The numbers that follow are not calculations or measurements: all are machine-learned estimates of what the specified method would give. Some random noise has been added.

ML-predicted r2SCAN | Pt2Si (ThH2 type) on Si(110) with a single Co interstitial at the interface (remark: an idealized interface) | bulk-to-interface transfer energy (dopant energy at the best interface site minus that in the semiconductor) | about -0.9 eV
The ML-predicted r2SCAN impurity-modified work of separation for Pd(001) on ZrO2(101) (tetragonal zirconia structure) with 13.2 atoms/nm² of B between them (remark: not checked against measurements) is 1.0 J/m2.
As for S at a site normally held by Si placed at the amorphous Zr0.6Tm0.4O1.54N0.17-on-Si(001) interface (remark: an idealized interface; a learned potential made the glass), the segregation energy per dopant atom with ML-predicted r2SCAN comes out at -2.5 eV.
In this work, the pair binding energy (energy of the isolated neutral defects minus that of the neutral pair) for an interstitial Cu atom immediately neighbouring Br on the O sublattice in In2O3 (Ia-3) at the ML-predicted HSE06 level is -0.25 eV.
